DyTl3    ML-estimated melting point T_m    1000 K
Exercise 4. Use the fact that the ML-estimated melting temperature T_m of dichlorine trioxide (Cl2O3) is 272 kelvins.
Table 1. Selected properties of Cr4N3. ML-estimated melting temperature: 2078 K
This thesis concerns Cl5MgNa3, which has an ML-estimated fusion temperature of 1100 K.